Machine-learning estimates, not calculations

I222 Ag2BaSnS4(100) on top of F-43m BeTe(111)A by ML-predicted r2SCAN+rVV10 -> ideal work of separation 0.84 J m-2
Cmcm KCuO2(110) on top of P63/m Ba4Ta2O9(0001) by ML-predicted r2SCAN+rVV10 -> ideal work of separation 0.88 J m-2
P63/mmc Tm(10-10) on Pm-3m NbIr3(110) by ML-predicted r2SCAN+rVV10 -> ideal work of separation 5.01 J m-2
I4/mcm Cr5B3(112) on top of P63/mmc C(0001) by ML-predicted r2SCAN+rVV10 -> ideal work of separation 1.53 J m-2
Pnma LaAsTe(100) on top of I4/mmm Ba2SnO4(001) by ML-predicted r2SCAN+rVV10 -> ideal work of separation 0.96 J m-2
Fm-3m Pt(110) on top of Fm-3m PbSe(111) by ML-predicted r2SCAN+rVV10 (remark: this method failed a lab check: work of separation) -> ideal work of separation 1.74 J m-2
P63/mcm Zr5Si3(0001) on top of Fm-3m NiSi2(111) by ML-predicted r2SCAN+rVV10 -> ideal work of separation 3.35 J m-2
Fm-3m ErSb(100) on R-3m PtCoO2(11-20) by ML-predicted r2SCAN+rVV10 -> ideal work of separation 2.39 J m-2
I4/mmm MoSi2(110) on F-43m AlP(110) by ML-predicted r2SCAN+rVV10 (remark: this method failed a lab check: work of separation) -> ideal work of separation 1.67 J m-2
I41md NbP(001) on top of Pmn21 AgCd2GaS4(100) by ML-predicted r2SCAN+rVV10 (remark: this method failed a lab check: work of separation) -> ideal work of separation 2.54 J m-2
P6/mmm HfB2(11-20) on top of P4/nmm Ta2Se(001) by ML-predicted r2SCAN+rVV10 -> ideal work of separation 1.14 J m-2
P63/mmc Hf(10-10) on top of I41/amd Mo2N(001) by ML-predicted r2SCAN+rVV10 -> ideal work of separation 4.12 J m-2
Pm-3n Nb3Ge(111) on top of Pmn21 WTe2(001) by ML-predicted r2SCAN+rVV10 -> ideal work of separation 1.72 J m-2
P-6m2 MoP(0001) on I-4 Zr3Te(110) by ML-predicted r2SCAN+rVV10 -> ideal work of separation 4.89 J m-2
Fm-3m Ir(110) on top of C2/m Hf2Te(001) by ML-predicted r2SCAN+rVV10 -> ideal work of separation 3.47 J m-2
P6/mmm YSi2(10-11) on top of Pnma Cr3C2(100) by ML-predicted r2SCAN+rVV10 -> ideal work of separation 3.31 J m-2
Al(001)/polar orthorhombic hafnia-type HfO2(210) stack by ML-predicted r2SCAN+rVV10 (remark: this method failed a lab check: a work of adhesion's change between two substrates) -> ideal work of separation 1.31 J m-2
P63/mcm Hf5Ge3(10-10) on Cmc21 Bi2GeO5(110) by ML-predicted r2SCAN+rVV10 (remark: this method failed a lab check: work of separation) -> ideal work of separation 3.63 J m-2
P-3m1 TiSe2(0001) on Fd-3m Fe3O4(111) by ML-predicted r2SCAN+rVV10 -> ideal work of separation 1.71 J m-2
R-3m PdCoO2(01-12) on Im-3m Ta(100) by ML-predicted r2SCAN+rVV10 -> ideal work of separation 3.88 J m-2
Pnma PdGe(111) on top of P-4m2 Si3Ge(210) [diamond structure (310)] by ML-predicted r2SCAN+rVV10 (remark: this method failed a lab check: work of separation) -> ideal work of separation 2.14 J m-2
Fm-3m Li2Te(111) on top of F-43m GaP(110) by ML-predicted r2SCAN+rVV10 -> ideal work of separation 0.43 J m-2
Pm-3m LaSn3(100) on top of Pnma BaCO3(101) by ML-predicted r2SCAN+rVV10 (remark: this method failed a lab check: work of separation) -> ideal work of separation 0.71 J m-2
Pm-3m KMgF3(110) on F-43m GaAs(110) by ML-predicted r2SCAN+rVV10 -> ideal work of separation 0.79 J m-2
P63/mmc C(0001) on top of R-3c InF3(10-14) by ML-predicted r2SCAN+rVV10 (remark: this method failed a lab check: work of separation) -> ideal work of separation 0.3 J m-2
Cmcm YGe(111) on top of Pm-3m NbIr3(100) by ML-predicted r2SCAN+rVV10 -> ideal work of separation 4.21 J m-2
P4/mmm FePt(100) on R3m NiS(11-20) by ML-predicted r2SCAN+rVV10 -> ideal work of separation 2.78 J m-2
Pnma AlO2H(100) on top of P21/c NdSe2(100) by ML-predicted r2SCAN+rVV10 -> ideal work of separation 0.62 J m-2
Fm-3m La(100) on top of P4/nmm PrOCl(001) by ML-predicted r2SCAN+rVV10 (remark: this method failed a lab check: work of separation) -> ideal work of separation 0.67 J m-2
P63/mmc Zr2InN(10-10) on top of R-3m KSmS2(10-14) by ML-predicted r2SCAN+rVV10 (remark: this method failed a lab check: work of separation) -> ideal work of separation 0.7 J m-2
R-3 NiTiO3(0001) on top of Fd-3m C(100) by ML-predicted r2SCAN+rVV10 -> ideal work of separation 2.29 J m-2
Fm-3m NbN(100) on top of Fm-3m Au(100) by ML-predicted r2SCAN+rVV10 -> ideal work of separation 1.74 J m-2